Panel (b): hexagonal SrCuPt (No. 194), room-temperature ML-estimated lattice constant a 4.041 ångströms.